Q: What does ML-PBEsol give for PrMnSi [P4/nmm]?
A: The resistivity at 300 K is 134 μΩ cm.

Task: estimate the ML-r2SCAN result for GaGe14Bi [R-3c].
Answer: resistivity at 300 K 51 μΩ cm

Q: What does ML-r2SCAN give for CaPt2B2C [I4/mmm]?
A: The resistivity at 300 K is 20.4 μΩ cm.

Q: What does ML-PBEsol give for CeScSi-type GdTiGe?
A: The resistivity at 300 K is 69 μΩ cm.